Machine-learning estimates for possibly hypothetical materials (not calculations).

Task: estimate the ML-DFT-r2SCAN result for a (101)-oriented tetragonal Zn2MnRa2As2O2 surface in I4/mmm.
Answer: work function 2.56 eV